Surrogate-model predictions

| Compound | Symmetry | Case | Theory | Remark | Result |
|---|---|---|---|---|---|
| alpha-Al2O3 | R-3c | Ga atom occupying an Al lattice site next to interstitial vanadium | estimated hybrid DFT (HSE06) | shallow levels aren't counted | (0/+) CTL above the VBM 5.8 eV |
| m-HfO2 | - | As–Sn defect pair (As_{O}–Sn_{Hf}) | ML-hybrid DFT (HSE06) | shallow levels aren't counted | (3−/−) CTL above the VBM 4.9 eV |